Calculated results with some random noise added

Helium diffusing interstitially in BN in F-43m (zinc-blende, neutral) was studied in approximate DFT (r2SCAN), where its 3D migration barrier equals 2.48 eV.

Nitrogen diffusing interstitially in SiC in F-43m (3C, +1 charge state, unpaired electrons: 2) was studied in approximate hybrid DFT (HSE06) (remark: If the spin changes on the way, to 0 unpaired electrons, the barrier in r2SCAN could be as low as 1.42 eV; If the spin changes on the way, to 0 unpaired electrons, the barrier in HSE06 could be as low as 1.19 eV), where its 3D migration barrier equals 2.95 eV.

F migration by the interstitial mechanism in TiSi2 in Fddd (C54) was studied in approximate DFT (r2SCAN), where its migration barrier Em in the [3 0 -1] direction equals 0.31 eV.

Within approximate DFT (r2SCAN), fluorine diffusing interstitially in Si2N2O in Cmc2_1 (orthorhombic, -1 charge state) is found to have a migration barrier Em in the [0 0 1] direction of 0.21 eV.

Diffusion of titanium-site tin via titanium vacancies in TiO2 in I4_1/amd (anatase, -4 charge state) was studied in approximate DFT (r2SCAN) (remark: The r2SCAN search in 96 sites also met a path whose top is at only about 2.1 eV), where its 3D migration barrier equals 2.65 eV.

Carbon diffusing interstitially in ordered Si0.5Ge0.5 in F-43m (ordered zinc-blende, neutral) was studied in approximate DFT (r2SCAN), where its 3D migration barrier equals 1.16 eV.

Diffusion of yttrium-site lanthanum via yttrium vacancies in YOF in R-3m (rhombohedral, -3 charge state) was studied in approximate hybrid DFT (HSE06), where its migration barrier in the (0 0 1) plane equals 3.49 eV.

Within approximate hybrid DFT (HSE06), P migration by the interstitial mechanism in BeO in P63mc (wurtzite, charge -1) is found to have a 3D migration barrier of 1.05 eV.

Within approximate DFT (r2SCAN), silver diffusing interstitially in YF3 in Pnma (orthorhombic, neutral, unpaired electrons: 1) is found to have a migration barrier Em in the [0 1 0] direction of 0.66 eV.

Phosphorus diffusing interstitially in GaSb (-1 charge state) was studied in approximate DFT (r2SCAN) (remark: The final single points moved r2SCAN's barrier by +0.25 eV, so it depends on the k-points, or on which electronic state a run finds), where its 3D migration barrier equals 1.04 eV.

Within approximate hybrid DFT (HSE06), magnesium diffusing interstitially in SnO2 in P4_2/mnm (rutile, +2 charge state) is found to have a migration barrier Em in the [0 0 1] direction of 0.23 eV.

Within approximate hybrid DFT (HSE06), diffusion of gallium-site germanium via gallium vacancies in Ga2O3 in C2/m (β-phase, -2 charge state) is found to have a migration barrier Em in the [0 1 0] direction of 3.19 eV.